At the ML-DFT-r2SCAN level, Ag and Pd on each other's sites in La6Pd2Ag in Immm (charge: 0) shows an energy cost of swapping two nearby atoms of 0.23 eV.
According to ML-DFT-HSE06, actinium trichloride in #12 has a high-frequency relative permittivity of 3.13.